Formula & Symmetry & Method & Bulk elastic modulus [GPa] \\
\hline
ordered Ge3Te0.5Se1.5 & P2/m, No. 10 & ML-DFT (r2SCAN) & 26.8 \\
Na2RuO6H6 & R-3, No. 148 & ML-r²SCAN+rVV10 & 43.4 \\
PrLiSiO4 & I-4, No. 82 & ML-DFT-PBEsol & 105 \\
In3Mg6Sr2 & P-62m, No. 189 & ML-DFT-PBEsol & 33.6 \\